Predictions of a model fitted to DFT (not calculations).

monoclinic Ga6 S15 Si1 Sn2 (C2/m) by ML-r2SCAN+rVV10 => formation energy per atom -0.69 eV/atom
tetragonal Ga2 Pd1 Zr2 (P4/mbm) by ML-r2SCAN => estimated E_gap 0.00 eV
orthorhombic Al3 Co10 Pd5 Sc4 Zn2 (Pmmm) by ML-r2SCAN => shear modulus 66 GPa
cubic Ge1 P4 Sr4 (P-43n) by ML-r2SCAN => estimated E_gap 1.39 eV
Tc2Se3Te (P3m1), Tc vacancy by ML-r2SCAN+rVV10 with HSE06 band edges (remark: further charges may be stable) => (0/1+) level relative to the valence band maximum 0.23 eV
monoclinic O7 Sb2 Sn2 (C2/c) by ML-r2SCAN => estimated E_gap 2.14 eV
orthorhombic strontium bromoiodide (SrIBr) (Pnma), (210) surface plane by ML-r2SCAN+rVV10 => surface energy σ 0.31 J m-2
triclinic ordered Zn0.2Cd0.8Ag (P-1), (02-1) surface plane by an ML model of the study of adsorption in HSE06 (starting from r2SCAN's structures) => HSE06 adsorption energy of CO -0.13 eV